Surrogate-model predictions

When the O_C-Pt_Si complex in 4H-SiC is calculated with ML-HSE06 (remark: shallow levels aren't counted), the E(+1/0) − E_VBM is 1.24 eV.
When the C_Al-Ni_i pair in α-Al2O3 is calculated with ML-estimated HSE06 (remark: shallow levels aren't counted), the thermodynamic charge transition level (-2/-3) from the valence band is 6.15 eV.